crystal	symmetry	system	method	γ_surf [J/m2]
Ti₃NbSn₂N₂(0001) surface	P3m1	-	ML-r2SCAN+rVV10	1.7
CdGa2O4	C2/m	(101) surface	ML-r2SCAN	0.8
ScIrO₃(011) surface	Pnma	-	ML-r2SCAN+rVV10	2.2
Cs₄RhS₄(210) surface	P4₂/nmc	-	ML-r2SCAN	0.2
Li2Ni6O7	Fm-3m	(111) surface	ML-r2SCAN	1.6
SrMgCl4	Cc	(100) surface	ML-r2SCAN+D4	0.3
Sr₉In₃N₂(101̄1) surface	P3̄m1	-	ML-PBEsol	0.6
SrSc₂F₈(131) surface	C2/m	-	ML-r2SCAN	0.5
RbB8	P6/mmm	(10-11) surface	ML-r2SCAN+rVV10	1.5
Ag₆B₅(101) surface	Immm	-	ML-r2SCAN	0.8
Zr₃Cr₂Ga₆(110) surface	Pmmn	-	ML-r2SCAN	1.6
K₆OI₄(101̄1) surface	R3̄c	-	ML-r2SCAN	0.2
K₂VS₂F(31̄2̄1) surface	R3̄	-	ML-r2SCAN	0.3
Ca₃Ag₂Al₇(011̄8) surface	R3̄m	-	ML-r2SCAN	1.0
La3Ti2Ge3	P63/mcm	(10-10) surface	ML-PBEsol	1.1
Ca₄O₃(0001) surface	R3̄	-	ML-r2SCAN	0.8